LiAlH4·H2O (P21/c), (102) surface, from the bulk band edges; ML-HSE; ionization potential 7.39 eV
amorphous Ga0.9Y0.1O1.09N0.27 on 4H-SiC; ML-r²SCAN with hybrid band edges (remark: a learned potential made the glass; this method failed a lab check); electron barrier from 4H-SiC into Ga0.9Y0.1O1.09N0.27 -1.02 eV
amorphous W–In–Sn–O (15.8 at.% W, 10.1 at.% In, 3.9 at.% Sn and 70.2 at.% O); ML-r²SCAN+rVV10 (remark: a learned potential made the glass); energy of formation -2.08 eV per atom
largely disordered Al3Pt on amorphous ZrO2; ML-r²SCAN (remark: a learned potential made the glass; this method failed a lab check); Φm,eff 3.60 eV